Estimates for ideal, clean interfaces

W(110) on ZrO2(210) (polar orthorhombic hafnia structure)
functional: ML-estimated r2SCAN+rVV10
remark: this method failed a lab check: a work of adhesion's change between two substrates
work of separation: 1.81 J/m²

Li(110) bonded to Pd2Si(11−21)
functional: ML-estimated r2SCAN+rVV10
remark: this method has passed no lab check, and failed one on pairs that react
work of separation: 2.29 J/m²

Pnma Co2Si(001) on P-6m2 TaN(11-20)
functional: ML-estimated r2SCAN+rVV10
work of separation: 3.67 J/m²

CoAl(110) bonded to Sr-terminated SrMoO3(001)
functional: ML-estimated r2SCAN+rVV10
remark: this method has passed no lab check, and failed one on pairs that react
work of separation: 1.28 J/m²